Output of a DFT surrogate for known or invented materials (not calculations)

ML-r2SCAN, quasi-harmonic to first order run on Al₄Ag₃Hf₄C₂ in P2 finished: r²SCAN orientation-averaged coefficient of linear thermal expansion at 300 K = 9 10⁻⁶/K
ML-DFT-r2SCAN run on NbIn₂O₅ in P6₃/mmc finished: average linear thermal expansion coefficient at 300 K = 7 10⁻⁶/K
ML-DFT-r2SCAN run on C₁₈H₁₄BrN in P1 finished: average linear thermal expansion coefficient at 300 K = 23 10⁻⁶/K
ML-DFT-r2SCAN run on C₁₂H₁₃NO₆ in P-1 finished: average linear thermal expansion coefficient at 300 K = 20 10⁻⁶/K
ML-DFT-r2SCAN run on VNbO₅ in P2₁/c finished: average linear thermal expansion coefficient at 300 K = 6 10⁻⁶/K
ML-r2SCAN+rVV10 run on In₂FeTe₄ in Cm finished: average linear thermal expansion coefficient at 300 K = 10 10⁻⁶/K
ML-DFT-r2SCAN run on MgGe2 in Fddd finished: average linear thermal expansion coefficient at 300 K = 18 10⁻⁶/K
ML-r2SCAN, quasi-harmonic to first order run on ErCe₅BC in Immm finished: r²SCAN orientation-averaged coefficient of linear thermal expansion at 300 K = 9 10⁻⁶/K